Surrogate-model predictions

Task: estimate the estimated HSE06 result for C-site Zr with an adjacent C vacancy with charge +1 in SiC [F-43m] (3C).
Answer: migration enthalpy 6.15 eV